{"formula": "Te4Mo5Se6F5", "sg": "C2/m", "xc": "ML-r2SCAN shifted to the HSE06 gap", "lowest photon energy with direct absorption coefficient α_dir ≥ 10 μm⁻¹ [eV]": 1.90}
{"formula": "SrVS₄ (strontium vanadium sulfide)", "sg": "I4₁/amd", "xc": "ML-r2SCAN+U shifted to the HSE06 gap", "lowest photon energy with direct absorption coefficient α_dir ≥ 10 μm⁻¹ [eV]": 2.08}
{"formula": "Y₂Sc₂MnSe₇ (yttrium scandium manganese selenide)", "sg": "Cm", "xc": "ML-r2SCAN+rVV10 shifted to the HSE06 gap", "lowest photon energy with direct absorption coefficient α_dir ≥ 10 μm⁻¹ [eV]": 2.62}
{"formula": "AlTlSb₂S₇", "sg": "C2", "xc": "ML-r2SCAN+rVV10 shifted to the HSE06 gap", "lowest photon energy with direct absorption coefficient α_dir ≥ 10 μm⁻¹ [eV]": 2.91}
{"formula": "Ag₂PdCoF₆ (silver palladium cobalt fluoride)", "sg": "P2₁/c", "xc": "ML-r2SCAN+U shifted to the HSE06 gap", "lowest photon energy with direct absorption coefficient α_dir ≥ 10 μm⁻¹ [eV]": 3.40}
{"formula": "magnesium pyroarsenate (Mg₂As₂O₇)", "sg": "C2/m", "xc": "ML-r2SCAN shifted to the HSE06 gap", "lowest photon energy with direct absorption coefficient α_dir ≥ 10 μm⁻¹ [eV]": 6.53}
{"formula": "Ba₇GeMo₈F₄₈", "sg": "P1", "xc": "ML-r2SCAN+U shifted to the HSE06 gap", "lowest photon energy with direct absorption coefficient α_dir ≥ 10 μm⁻¹ [eV]": 4.30}
{"formula": "ZnLuFe4O7", "sg": "P21", "xc": "ML-r2SCAN+U shifted to the HSE06 gap", "lowest photon energy with direct absorption coefficient α_dir ≥ 10 μm⁻¹ [eV]": 2.71}